Estimated by a model fitted to DFT

compound & space group & system & theory & result \\
\hline
monoclinic HfO2 & P21/c, No. 14 & migration of the Pd interstitial, charge state +2 & estimated r2SCAN meta-GGA & migration barrier 3.66 eV \\
TeZn & F-43m, No. 216 & F–Al defect pair (F(Te)–Al(Zn)) & ML-predicted HSE06 hybrid DFT & binding energy Eb (positive = bound) for neutral defects 1.72 eV \\